Output of a DFT surrogate for materials that may not exist (not calculations).

Calculations on Al0.61K0.22Y0.17O1.28 glass with ML-r2SCAN+rVV10 (remark: a learned potential made the glass) yield a ΔE_form of -3.2 eV atom⁻¹. Calculations on In0.875Ga0.125P/Si0.46875Ge0.40625Sn0.125 on Si0.5Ge0.5(001) with ML-HSE06 + spin-orbit coupling (remark: this method failed a lab check) yield an Ev(In0.875Ga0.125P) - Ev(Si0.46875Ge0.40625Sn0.125) of -0.7 eV. Calculations on the In0.5Al0.5As0.5625P0.4375/In0.5Al0.5As0.9375Sb0.0625 heterojunction grown on GaAs(001) with ML-HSE06 + spin-orbit coupling (remark: this method failed a lab check) yield an Ev(In0.5Al0.5As0.5625P0.4375) - Ev(In0.5Al0.5As0.9375Sb0.0625) of -0.4 eV. Calculations on CoIr2Te4 (Fd-3m, #227) (at 300 K) with ML-DFT-r2SCAN yield an isotopically pure lattice thermal conductivity of 13 W/m·K.